# Output of a DFT surrogate

[ML-r²SCAN] Mg4Zn3In2RhAu (space group P1): interband ε2 (1.5 eV) = 29.3
[ML-HSE] K2AlAtO6 (space group P-3m1): predicted band gap with spin-orbit coupling = 2.65 eV
[ML-r2SCAN shifted to the HSE06 gap] potassium tetrafluoroaurate (KAuF4) (space group Fddd): birefringence at 589 nm = 0.151
[ML-r²SCAN] K2NdReN4 (space group Pmn21): cohesive energy = 4.88 eV/atom
[ML-r²SCAN] ErTi2Nb6SiRh2 (space group Pnma): interband ε2 (0.75 eV) = 71
[ML-HSE] Y2Ga6Al (space group P-3m1): predicted band gap with spin-orbit coupling = 0.01 eV
[ML-r2SCAN+U] Ca2InAlO5 (space group Ima2), absolute temperature 300 K: tunnelling percent of conductivity = 16.8
[ML-r²SCAN] Rh2RuGa (space group Fm-3m): log moment slope with log volume = 3.53